{"compound": "LaScO3/PbZrxTi1−xO3 (x = 0.25) heterojunction grown on LaInO3(001)", "method": "an ML model of a dielectric-dependent hybrid + spin-orbit coupling", "remark": "this method failed a lab check", "valence band offset ΔEv (positive if lower in the second layer) [eV]": -0.92}
{"compound": "BiScxIn1−xO3 (x = 0.5)/K0.5Ag0.5Ta0.25Nb0.75O3 heterojunction grown on BiSc0.5In0.5O3(001)", "method": "an ML model of a dielectric-dependent hybrid + spin-orbit coupling", "remark": "this method failed a lab check", "valence band offset ΔEv (positive if lower in the second layer) [eV]": 0.33}